A fitted model's guesses for materials that may not exist:

With ML-r2SCAN+rVV10, we obtain for a neutral K vacancy in KTl3Se2 (C2/m) (K-rich) a defect formation energy of 2.74 eV.